Surrogate-model predictions

crystal  symmetry  system  method  remark  result
2H-WSe2  -  Re_W-Ta_W complex  ML-predicted HSE06  -  binding energy (attraction positive) for Re_W(+1) + Ta_W(-1) → Re_W–Ta_W(0) 0.37 eV
wurtzite GaN  -  Se_N-N_i pair  surrogate HSE06  -  reaction energy gain for Se_N(+1) + N_i(+3) → Se_N–N_i(+4) -2.01 eV
SnO  -  K in interstitial configuration in the +1 charge state, tetragonal  estimated r2SCAN  -  hopping barrier for long-range diffusion 0.49 eV
rutile SnO2  P42/mnm  complex of substitutional B on the Sn sublattice and C in place of one O atom  ML-HSE06  shallow levels aren't counted  charge transition level (+5/+3) below the conduction band minimum 1.41 eV
zincite (ZnO)  -  Ba on the Zn sublattice paired with Ta substituting for Zn at nearest-neighbour distance  ML-predicted HSE06  -  stabilization energy of the pair in Ba_Zn(0) + Ta_Zn(+2) → Ba_Zn–Ta_Zn(+2) 0.09 eV
SiO2  -  As_O-V_O pair in charge state +1, α-quartz  ML-estimated HSE06  -  diffusion barrier 4.1 eV
tetragonal SrTiO3  I4/mcm  nearest-neighbour pair of the Cl-on-O substitution and substitutional Fe on the Ti site  surrogate HSE06  shallow levels aren't counted  transition level above valence band (+3/+2) 0.36 eV
zinc-blende ZnS  -  interstitial vanadium diffusion, q=+1  ML-r2SCAN  -  migration barrier 1.01 eV
diamond cubic Si  Fd-3m  interstitial Li atom with Te on the Si sublattice as its nearest neighbour  ML-predicted HSE06  -  equilibrium binding energy at the conduction band's bottom 0.43 eV
4H-SiC  -  complex of Nb on the C site and a Si atom occupying a C site  surrogate HSE06  -  binding energy of the -1 complex 0.16 eV
α-Al2O3  -  nearest-neighbour configuration of N at a site normally held by O and Na substituting for Al  ML-HSE06  -  pair binding energy (N_O(0) + Na_Al(-2) → N_O–Na_Al(-2)) 0.15 eV
bulk hexagonal BN  -  1NN complex of the Mn-on-B substitution with substitutional Mg on the B site  ML-estimated HSE06  -  binding energy of the +2 complex 1.23 eV
beta-Si3N4  -  Ge on Si's site next to Se on N's site  ML-predicted HSE06  -  complex binding energy, Ge_Si(0) + Se_N(-1) → Ge_Si–Se_N(-1) 1.9 eV
sinoite (Si2N2O)  -  nearest-neighbour configuration of a vacant Si site and one Lu atom in place of a host Si atom  ML-estimated HSE06  -  stabilization energy of the pair in Lu_Si(-1) + v_Si(0) → Lu_Si–v_Si(-1) 1.79 eV
Ge  -  P in interstitial configuration carrying total charge +3, diamond-cubic  surrogate r2SCAN  -  migration barrier 1.13 eV
wurtzite AlN  -  Si on N's site next to a vacancy of Al  ML-estimated HSE06  -  binding energy (positive if they attract) (Si_N(+1) + v_Al(-1) → Si_N–v_Al(0)) 5.28 eV
diamond  -  Mg on C's site next to interstitial Cl  ML-predicted HSE06  -  binding energy with the Fermi level at mid-gap 4.13 eV
zinc-blende SiGe  -  nearest-neighbor pair of Sn replacing a Ge atom and Mg on the Ge site, an ordered alloy  ML-HSE06  shallow levels aren't counted  transition level above valence band (0/-2) 0.34 eV
zinc-blende ZnSe  -  Au atom at an interstitial site in charge state +1  ML-estimated r2SCAN  -  migration barrier 0.49 eV
polar orthorhombic HfO2  -  complex of a titanium atom occupying a hafnium site and a manganese atom at an interstitial site  ML-estimated HSE06  shallow levels aren't counted  depth of the -1/-2 level below the CBM 1.22 eV
HfSiO4  -  +1 state of substitutional P on the O sublattice diffusing with a O vacancy, zircon-type  surrogate HSE06  -  kinetic barrier to long-range diffusion 2.57 eV
zinc-blende ZnTe  -  interstitial Be atom [0]  ML-estimated HSE06  -  rate-limiting migration barrier 0.66 eV
crystalline InGaZnO4, with Ga and Zn ordered in rows  -  V_In vacancy beside B at a Ga site  ML-estimated HSE06  shallow levels aren't counted  -2/-3 thermodynamic level (from VBM) 1.6 eV
zinc-blende InP  F-43m  As on In's site next to a vacancy of In  ML-HSE06  -  binding energy for As_In(+1) + v_In(-2) → As_In–v_In(-1) 1.47 eV